ML-r2SCAN gives Th3PoO8 (space group Cm, No. 8) an electron band mass of 1.99 m₀. ML-r2SCAN predicts that cesium molybdenyl iodate (space group Pna21, No. 33) has an electron band mass of 3.3 m₀.